Estimates from a network trained on simulations (not first-principles results).

compound  space group  case  functional  energy of formation [eV]
As$_{4}$BaNi$_{2}$  I4/mmm, #139  neutral missing barium atom, Ba-rich  ML-r2SCAN  3.66
Bi$_{2}$O$_{9}$Pb$_{2}$TiZn$_{2}$  Cmc2$_{1}$, #36  neutral missing oxygen atom, O-rich  ML-r2SCAN  3.53
Ag$_{39}$Au$_{14}$Ba$_{3}$Rb  P3m1, #156  neutral missing barium atom, Ba-rich  ML-r2SCAN  3.47
LiErS2  R-3m  neutral Er vacancy, Er-rich  ML-r²SCAN+rVV10  9.55
Nb$_{5}$O$_{18}$Ru$_{4}$  P4$_{2}$/mnm, #136  neutral missing oxygen atom, O-rich  ML-r2SCAN  4.25
GeScSe$_{3}$  R-3, #148  neutral missing germanium atom, Ge-rich  ML-r²SCAN+rVV10  2.37
Cd$_{2}$Cl$_{3}$  P-3m1, #164  neutral missing cadmium atom, Cd-rich  ML-r²SCAN+rVV10  0.75
EuHfNi2Pd6N4  P312  neutral N vacancy, N-rich  ML-LDA  0.81
Al13O20  C2/m  neutral O vacancy, O-rich  ML-r2SCAN  0.80
Ag2Cr  Cmcm  neutral Cr vacancy, Cr-rich  ML-r2SCAN  0.98
Y6SnTe3S2  R3  neutral Y vacancy, Y-rich  ML-r²SCAN+rVV10  1.29
silicon disulfide  P2$_{1}$, #4  neutral missing silicon atom, Si-rich  ML-r²SCAN+rVV10  3.89
AlCuFeGe  F-43m, #216  neutral missing germanium atom, Ge-rich  ML-r2SCAN  -0.49
MoNiP  P-62m  neutral Mo vacancy, Mo-rich  ML-r2SCAN  0.26
LaAu2  Pnma  neutral Au vacancy, Au-rich  ML-r2SCAN  1.09
Cs$_{9}$O$_{18}$Rb$_{6}$Re$_{2}$Tc  Cc, #9  neutral missing oxygen atom, O-rich  ML-r2SCAN  1.93
Ba7NiV6O21Br4  Cmcm  neutral O vacancy, O-rich  ML-r²SCAN+U  4.53
AuCu$_{4}$Sn  F-43m, #216  neutral missing tin atom, Sn-rich  ML-r2SCAN  0.91
Ba$_{3}$Cu$_{2}$O$_{6}$Sr  R-3, #148  neutral missing oxygen atom, O-rich  ML-r2SCAN  2.91
In2VO4(SbO4)  Pmmn  neutral O vacancy, O-rich  ML-r2SCAN  2.71
Nd4Sc6Cu3Sb12  P4/mnc  neutral Nd vacancy, Nd-rich  ML-r2SCAN  4.21
As$_{32}$Be$_{16}$NiSi$_{16}$  P1, #1  neutral missing silicon atom, Si-rich  ML-r2SCAN  2.07
Ca3Dy2CuRuO9  C2  neutral Cu vacancy, Cu-rich  ML-r2SCAN  1.10
Pb2BiAuS4  Cm  neutral Au vacancy, Au-rich  ML-r2SCAN  0.98
BaCa$_{3}$Si$_{6}$Sr$_{2}$Zn$_{6}$  Cccm, #66  neutral missing calcium atom, Ca-rich  ML-r2SCAN  2.93
Cu$_{2}$LaSb$_{2}$  I4/mmm, #139  neutral missing antimony atom, Sb-rich  ML-r2SCAN  0.55
Co$_{5}$In$_{4}$SnSr$_{10}$  R-3m, #166  neutral missing indium atom, In-rich  ML-r2SCAN  1.84
Be$_{9}$La$_{2}$N$_{16}$Y$_{8}$  Cmm2, #35  neutral missing nitrogen atom, N-rich  ML-r2SCAN  3.09
HgSe$_{4}$Zn$_{3}$  P-4m2, #115  neutral missing selenium atom, Se-rich  ML-r²SCAN+rVV10  1.96
Ti7O6N2  Fm-3m  neutral Ti vacancy, Ti-rich  ML-r2SCAN  0.87
C$_{10}$H$_{10}$O$_{12}$Zn$_{2}$  P2$_{1}$/c, #14  neutral missing hydrogen atom, H-rich  ML-r2SCAN  2.50
scandium oxyfluoride  P4/nmm, #129  neutral missing scandium atom, Sc-rich  ML-r2SCAN  13.41